orthorhombic RbLi₂BO₃ (No. 59), interstitial oxygen; ML-r2SCAN with HSE06 band edges (remark: further charges may be stable); (1-/0) thermodynamic transition level above the valence band edge 2.82 eV
CsYSe2 (R-3m); ML-r2SCAN+rVV10; B_0 40.8 GPa
LaNi3 on Si(001), with segregated H; ML-r2SCAN with HSE06 band edges (remark: this method failed a lab check); electron injection barrier 0.30 eV
PtTeGe bilayer; ML-r2SCAN+rVV10 (remark: this method failed a lab check); reversible work of separation per unit interface area 0.487 J m⁻²
monoclinic Sc₄RuAu (No. 15); ML-DFT-r2SCAN; shear elastic modulus 23.9 GPa
Rb3LaSb2O6 (P-3m1); ML-DFT-HSE06; predicted electronic band gap 4.06 eV
trigonal Pt₃Si₂ (No. 164), pair of Pt_Si and Si_Pt antisite defects, charge: 0; ML-DFT-r2SCAN; antisite pair formation energy (nearby sites) 2.80 eV
Zr₀.₃₉Al₀.₂₈Si₀.₂₅Ti₀.₀₈Ox glass; ML-r2SCAN with HSE06's shift (remark: a learned potential made the glass; this method failed a lab check); predicted Tauc bandgap E_g 4.66 eV
orthorhombic YPt₆Zn₅ (No. 65); ML-DFT-r2SCAN; formation energy -0.73 eV atom⁻¹
interface of β-AlGaO₃ with β-(InₓGa₁₋ₓ)₂O₃ (x = 0.25) on a (010) β-Al₁.₂₅In₀.₅Ga₀.₂₅O₃ substrate; an ML model of a dielectric-dependent hybrid with spin–orbit coupling (remark: this method failed a lab check); valence band lineup (β-AlGaO₃ measured from β-In₀.₅Ga₁.₅O₃) -0.04 eV
hexagonal Re (No. 194), iridium dissolved at low concentration; ML-DFT-r2SCAN; solution energy E_sol (elemental solute reference) -0.68 eV
Co2B on Si(111); ML-r2SCAN with HSE06 band edges (remark: this method failed a lab check); electron injection barrier 0.56 eV
BAs (F-43m), C on As's site, in the growth that favours it most; ML-r2SCAN with HSE06 band edges (remark: further charges may be stable); defect formation energy E^f for a mid-gap Fermi level 1.55 eV
Ge–Te–S glass (14 at.% Ge, 16 at.% Te and 70 at.% S); ML-r2SCAN with HSE06's shift (remark: a learned potential made the glass; this method failed a lab check); predicted Tauc bandgap E_g 1.52 eV
AcMgYO6 (P312); ML-DFT-r2SCAN; formation energy -2.67 eV atom⁻¹
trigonal Sr₄V₆O₁₉ (No. 152); ML-DFT-r2SCAN; total (electronic + ionic) dielectric constant 14.6